Estimates, from a fitted model

ML-estimated bulk modulus K [GPa]:
LaP2Ir2: 170
La2Fe17: 110
BaFe4Ge12 (space group Im-3, cubic): 100
LiAl3: 61
As3Pd2O: 120
Ba4Nb2O9: 72
Co4Sn7.33As4.67: 100
LiNa2FeO3: 66
SnN (space group I4mm, tetragonal): 90
In0.8Y0.2O: 100
SiC0.9763O0.0407B0.015: 200
Ru2Sb (space group P4/nmm, tetragonal): 190
CuSi: 120
SrSnAs2O6: 52
V0.4462Pr0.5238Sb2: 71
Al0.8Sc0.04Co6.28W0.88: 210
Rb3Ba2Cl7: 20
Ti0.96Nb0.04C0.91: 240
Yb(OP3)4 (space group Im-3): 37
Zn2Ag2O3: 110
Fe0.9Mn0.1: 140
Al2B: 110
CsSrBe2Rh2O6F: 75
Sn2P3I17: 10